Predictions of a model fitted to DFT for real and hypothetical materials (not calculations):

compound & space group & case & functional & remark & result \\
\hline
VGa5 & I4/mcm, no. 140 & - & ML-DFT (r2SCAN) & - & shear modulus 51 GPa \\
alpha-K2Hg3Ge2S8 & - & - & ML-DFT (r2SCAN) & - & r2SCAN electronic dielectric constant 5.07 \\
Mg2Zn4Cu9Pt3 & R-3m, no. 166 & - & ML-DFT (r2SCAN) & - & bare plasma frequency ωpl 5.71 eV \\
SbON & P21/c & (100) surface, from the bulk band edges & ML-DFT (r2SCAN) & - & E_vac − E_VBM 5.81 eV \\
CoAl(110) on a SnO2(100) substrate & - & - & ML-r2SCAN+rVV10 with HSE06 band edges & - & n-type SBH -0.46 eV \\
MgBeSe2 & Pmn21 & temperature: 300 & ML-r2SCAN+rVV10 & - & Tr(κL)/3 of the isotopically pure material at 300 K (BTE, r2SCAN functional) 20.5 W m⁻¹ K⁻¹ \\
Zr2Ni2Pb & Cmmm, no. 65 & - & ML-DFT (r2SCAN) & - & shear modulus 50 GPa \\
a-TeAlSiOx (Te:Al:Si = 63:25:12) & - & - & ML-r2SCAN+rVV10 & a learned potential made the glass & modulus of elasticity in tension 53 GPa \\